A machine-learned model estimated all of the following values to approximate the stated functional; they are not calculations or measurements. Some random noise has been added.

If ML-r2SCAN is used for Sn on the Si sublattice at the Si (100) face beneath a layer of Pd₃B (remark: an idealized interface), the resulting interfacial segregation energy (energy at the preferred interface site, taking the semiconductor interior as zero) is -0.3 eV.
Entry for Ti₃Rh₅ on Si (111) with an extra Al atom between lattice sites at the interface (remark: an idealized interface): ML-r2SCAN energy of segregation (dopant at the optimal interface site minus dopant in the semiconductor) = -3.1 eV.
ML-r2SCAN puts the interfacial segregation energy for an interface between Sr₅Si₃ and SiGe (100) containing a single Sb atom replacing Si (remark: an idealized interface) at -1.6 eV.
With ML-r2SCAN, the bulk-to-interface transfer energy (dopant energy at the best interface site minus that in the semiconductor) for interstitial W at the junction of Na and Ge (111) (remark: an idealized interface) is -1.64 eV.
Next is the P-on-Ge substitution at an interface site in the TiSi/Ge (110) stack (remark: an idealized interface), where ML-r2SCAN puts the minimum segregation energy (interface minus semiconductor interior, at the most favourable site) at -1.93 eV.
The ML-r2SCAN result for the bulk-to-interface transfer energy (dopant energy at the best interface site minus that in the semiconductor) of the Pt_i defect at the Si (111) face beneath a layer of Sr (remark: an idealized interface) is about -3.3 eV.
In ML-r2SCAN, the segregation energy (minimum dopant energy over interface sites minus its energy within the semiconductor) associated with interstitial F at an interface site in the Sc₅Pb₃/Ge (100) stack (remark: an idealized interface) is about -1.7 eV.
Q: What is the ML-r2SCAN segregation energy (minimum dopant energy over interface sites minus its energy within the semiconductor) for In on a host lattice site at the interface of Rh₂Si on Si (111) (remark: an idealized interface)? A: -1.2 eV.
The ML-r2SCAN number for the segregation energy per atom (most stable interface position minus a position inside the semiconductor) of an interstitial F atom at the interface of Ge (110) with an overlayer of Ti₅Si₃ (remark: an idealized interface) is -2.2 eV.
For one P atom in place of a host Ge atom at the plane of contact between CaSi and Ge (100) (remark: an idealized interface), the interfacial dopant segregation energy at the ML-r2SCAN level of theory is -1.4 eV.
Checked the ML-r2SCAN segregation energy (dopant energy at the best interface site minus that inside the semiconductor) for an extra Li atom between lattice sites at the boundary between SiGe (110) and a film of Nb₃Ge (A15) (remark: an idealized interface) and got about -0.79 eV.
Going by ML-r2SCAN, the segregation energy (energy change on moving the dopant from inside the semiconductor to its most stable interface site) for an interface between Al₂Si₂O₇ and Ge (100) containing the Ag_i defect (remark: an idealized interface; a learned potential made the glass) should be about -2.1 eV.
When the Sc_i defect at the interface of Ge (100) with an overlayer of Hf₅Sn₃ (remark: an idealized interface) is treated with ML-r2SCAN, the segregation energy per atom (most stable interface position minus a position inside the semiconductor) is -2.8 eV.
For reference, the ML-r2SCAN interfacial dopant segregation energy for C at an interstitial site at the interface of Y₅Ge₃ on Si (100) (remark: an idealized interface) is about -2.7 eV.
